Predictions of a model fitted to DFT for real and hypothetical materials (not simulated directly):

a-Nb17Ga9.3Hf5.8O67.9
functional: ML-r2SCAN+rVV10
remark: a learned potential made the glass
mass density (ρ): 5.3 g/cm³